Neural-network predictions for materials that may not exist (not first-principles results).

chalcopyrite CuInTe₂, Al_In
functional: ML-HSE06
remark: further charges may be stable
transition level ε(-/0) measured down from the CBM: 0.01 eV

KZn2(BO3)Br2 (P-4m2), B vacancy
functional: ML-HSE06
remark: further charges may be stable
transition level ε(-/0) measured down from the CBM: 2.83 eV

CdZnSe₂ (#31), Zn_Se
functional: ML-r2SCAN+rVV10 with HSE06 band edges
remark: further charges may be stable
transition level ε(-/0) measured down from the CBM: 0.01 eV

MgCd4O5 (P3m1), N on O's site
functional: ML-r2SCAN with HSE06 band edges
remark: further charges may be stable
transition level ε(-/0) measured down from the CBM: 0.02 eV